Machine-learning estimates, not calculations

estimated HSE06 run on monoclinic HfO2 [P21/c], substitutional Si on the O sublattice next to Y at a Hf site finished: E_B (neutral) = 3.01 eV